TiSr2O3F2 (P4/nmm, no. 129), Cl_O, in the growth limit that most favours this defect / ML-r2SCAN with HSE06 band edges (remark: further charges may be stable) / formation energy with the Fermi level at midgap 0.72 eV
ordered In1.5Ga0.5O3 (R-3, no. 148), H_i / an ML model of the study of a defect (r2SCAN, against HSE06's band edges) (remark: further charges may be stable) / ΔHf of the defect at EF = E_VBM + Eg/2 in its most favorable growth limit -0.27 eV
boron carbide (B4C) (Cm, no. 8), Be_B / an ML model of the study of a defect (r2SCAN, against HSE06's band edges) (remark: further charges may be stable) / ΔHf of the defect at EF = E_VBM + Eg/2 in its most favorable growth limit 0.46 eV
zinc-blende barium sulphide, Sb_S / an ML model of the study of a defect (r2SCAN+rVV10, against HSE06's band edges) (remark: further charges may be stable) / ΔHf of the defect at EF = E_VBM + Eg/2 in its most favorable growth limit 1.51 eV
Rb2WO4 (C2/m), Ba on Rb's site, in the growth that favours it most / ML-r2SCAN with HSE06 band edges (remark: further charges may be stable) / formation energy with the Fermi level at midgap -0.91 eV
Ga2TeS2 (I4_1md, no. 109), N_S, in the growth limit that most favours this defect / ML-r2SCAN+rVV10 with HSE06 band edges (remark: further charges may be stable) / formation energy with the Fermi level at midgap 1.56 eV
CdMg2S3 (Cc, no. 9), V_Mg, in the growth limit that most favours this defect / ML-r2SCAN+rVV10 with HSE06 band edges (remark: further charges may be stable) / formation energy with the Fermi level at midgap 2.17 eV
BaLa2Te4 (Pnma), interstitial F / an ML model of the study of a defect (r2SCAN+rVV10, against HSE06's band edges) (remark: further charges may be stable) / ΔHf of the defect at EF = E_VBM + Eg/2 in its most favorable growth limit 1.15 eV
KB5C (P4mm), interstitial H / an ML model of the study of a defect (r2SCAN+rVV10, against HSE06's band edges) (remark: further charges may be stable) / ΔHf of the defect at EF = E_VBM + Eg/2 in its most favorable growth limit 2.11 eV
ordered Sn0.875Ge0.125O2 (Immm, no. 71), In_Sn / an ML model of the study of a defect (r2SCAN, against HSE06's band edges, with one trapped carrier's self-interaction removed) (remark: further charges may be stable) / ΔHf of the defect at EF = E_VBM + Eg/2 in its most favorable growth limit 1.54 eV
ZnSi6P2 (I4_1/amd, no. 141), O_P, in the growth limit that most favours this defect / ML-r2SCAN with HSE06 band edges (remark: further charges may be stable) / formation energy with the Fermi level at midgap 2.45 eV
ordered MgSe0.5S0.5 (P3m1, no. 156), Ti_i, in the growth limit that most favours this defect / ML-r2SCAN with HSE06 band edges (remark: further charges may be stable) / formation energy with the Fermi level at midgap 1.71 eV
C4H12N2O9SU (C2/m, no. 12), C_H, in the growth limit that most favours this defect / ML-r2SCAN+rVV10 with HSE06 band edges (remark: further charges may be stable) / formation energy with the Fermi level at midgap 1.53 eV
magnesium sulphide (MgS) (R3m, no. 160), F_S, in the growth limit that most favours this defect / ML-r2SCAN with HSE06 band edges (remark: further charges may be stable) / formation energy with the Fermi level at midgap 0.58 eV
Ag2BInSe4 (I-4, no. 82), V_In, in the growth limit that most favours this defect / ML-r2SCAN+rVV10 with HSE06 band edges (remark: further charges may be stable) / formation energy with the Fermi level at midgap 1.56 eV
SnLa2O5 (Pnma, no. 62), La_i, in the growth limit that most favours this defect / ML-r2SCAN with HSE06 band edges (remark: further charges may be stable) / formation energy with the Fermi level at midgap 1.61 eV
In3AgAs2Te2 (P-4m2, no. 115), Zn_In, in the growth limit that most favours this defect / ML-r2SCAN with HSE06 band edges (remark: further charges may be stable) / formation energy with the Fermi level at midgap 0.48 eV
lead(II) bromide (PbBr2) (Pca2_1, no. 29), Zn_Br / an ML model of the study of a defect (r2SCAN, against HSE06's band edges) (remark: further charges may be stable) / ΔHf of the defect at EF = E_VBM + Eg/2 in its most favorable growth limit 1.41 eV
ordered Cd0.5Zn0.5SiP2 (I-4, no. 82), In_Cd / an ML model of the study of a defect (r2SCAN, against HSE06's band edges) (remark: further charges may be stable) / ΔHf of the defect at EF = E_VBM + Eg/2 in its most favorable growth limit -0.08 eV
BaB2Se6 (Cmce, no. 64), S_Se, in the growth limit that most favours this defect / ML-r2SCAN with HSE06 band edges (remark: further charges may be stable) / formation energy with the Fermi level at midgap 0.24 eV
ordered AgIn0.5Ga0.5Se2 (I-4, no. 82), Ga_In, in the growth limit that most favours this defect / ML-r2SCAN+rVV10 with HSE06 band edges (remark: further charges may be stable) / formation energy with the Fermi level at midgap 0.02 eV
Mg2PN3 (Cmc21), interstitial Cu, in the growth that favours it most / ML-r2SCAN with HSE06 band edges (remark: further charges may be stable) / formation energy with the Fermi level at midgap 4.88 eV
ZnSc2O4 (Fd-3m), interstitial Si, in the growth that favours it most / ML-r2SCAN with HSE06 band edges (remark: further charges may be stable) / formation energy with the Fermi level at midgap 1.60 eV